Surrogate-model predictions

cubic Sc2O3, Ga on Sc's site next to Si on Sc's site by ML-predicted HSE06 (remark: shallow levels aren't counted) -> ε(+2/+1) above the valence band maximum 0.4 eV
zinc-blende GaP (F-43m), interstitial Cu with Fe at a site normally held by Ga as its nearest neighbour by ML-estimated HSE06 (remark: shallow levels aren't counted) -> E(+1/0) − E_VBM 0.37 eV
antiferrodistortive SrTiO3, complex of In replacing a Sr atom and a missing O atom by ML-HSE06 (remark: shallow levels aren't counted) -> ε(+3/+2) referenced to the valence band edge 3.36 eV
diamond, substitutional O on the C sublattice next to a Re atom occupying a C site by ML-estimated HSE06 (remark: shallow levels aren't counted) -> location of ε(+3/+2) above the valence band edge 0.35 eV
hexagonal La2O3, Ca on La's site next to Sr on La's site by surrogate HSE06 (remark: shallow levels aren't counted) -> transition level above valence band (0/-2) 0.92 eV
MgO (Fm-3m), F substituting for O paired with substitutional K on the Mg sublattice by ML-HSE06 (remark: shallow levels aren't counted) -> ε(+2/+1) above the valence band maximum 0.19 eV
monoclinic ZrO2 (P21/c), complex of substitutional Zn on the Zr sublattice and an extra, interstitial Cl atom by ML-HSE06 (remark: shallow levels aren't counted) -> thermodynamic charge transition level (-2/-3) from the valence band 4.11 eV
zinc-blende SiC, nearest-neighbor pair of Sn at a C site and S in place of one C atom by ML-predicted HSE06 (remark: shallow levels aren't counted) -> +2/+1 ionization level above the VBM 2.21 eV
m-HfO2, Nb on the Hf sublattice and C at an interstitial site side by side by estimated HSE06 (remark: shallow levels aren't counted) -> energy of the +5/+3 transition above the valence band top 2.54 eV
wurtzite GaN (P63mc), extra, interstitial O atom beside Y in place of one Ga atom by surrogate HSE06 (remark: shallow levels aren't counted) -> ε(0/-2) above the valence band maximum 2.45 eV
β-Ga2O3, carbon at an oxygen site next to nitrogen in place of one oxygen atom by ML-predicted HSE06 (remark: shallow levels aren't counted) -> energy of the +4/+3 transition above the valence band top 0.95 eV
bulk 2H-WS2, 1NN complex of the O_S substitutional defect with Ge occupying one W site by ML-estimated HSE06 (remark: shallow levels aren't counted) -> transition level for -1/-2 relative to the VBM 0.65 eV
HfZrO4 (Pc), F substituting for O immediately neighbouring the Fe_Zr substitutional defect, an ordered alloy by surrogate HSE06 (remark: shallow levels aren't counted) -> location of ε(-1/-3) above the valence band edge 5.21 eV
sinoite (Si2N2O), O on N's site next to Si on O's site by ML-predicted HSE06 (remark: shallow levels aren't counted) -> ε(-1/-3) referenced to the valence band edge 5.75 eV
bixbyite Y2O3, vacancy left by a missing O atom immediately neighbouring a single Fe interstitial by estimated HSE06 (remark: shallow levels aren't counted) -> transition level above valence band (0/-1) 5.2 eV
cubic BAs, N substituting for As next to Si substituting for B by surrogate HSE06 (remark: shallow levels aren't counted) -> transition level above valence band (0/-1) 1.69 eV
α-quartz SiO2, N at a site normally held by O and interstitial Cu side by side by surrogate HSE06 (remark: shallow levels aren't counted) -> 0/-2 level, VBM-referenced 6.98 eV
bixbyite In2O3, single C interstitial directly beside a single N atom replacing O by surrogate HSE06 (remark: shallow levels aren't counted) -> E(+3/+1) − E_VBM 2.2 eV
wurtzite AlN (P63mc), single Sn atom replacing Al as a nearest neighbour of the Al monovacancy by ML-predicted HSE06 (remark: shallow levels aren't counted) -> -1/-2 ionization level above the VBM 2.4 eV
Cu2O (Pn-3m), first-neighbour pair formed by one Na atom in an interstitial position and P occupying one O site by estimated HSE06 (remark: shallow levels aren't counted) -> ε(+1/0) above the valence band maximum 0.23 eV
molybdenite (MoS2) (P63/mmc), complex of tin replacing a molybdenum atom and tin replacing a molybdenum atom by surrogate HSE06 (remark: shallow levels aren't counted) -> ε(-1/-2) above the valence band maximum 0.46 eV
zinc-blende Si0.5Ge0.5 (F-43m, No. 216), defect pair of a vanadium interstitial defect and a germanium antisite on the silicon site, chemically ordered alloy by ML-predicted hybrid DFT (HSE06) (remark: shallow levels aren't counted) -> transition level above valence band (+1/0) 0.84 eV
rutile SnO2, C atom occupying an O site next to Ca at a Sn site by ML-estimated HSE06 (remark: shallow levels aren't counted) -> (+4/+2) level measured from the valence band maximum 1.58 eV
rutile GeO2, La substituting for Ge immediately neighbouring an interstitial K atom by surrogate HSE06 (remark: shallow levels aren't counted) -> (+2/+1) level measured from the valence band maximum 0.2 eV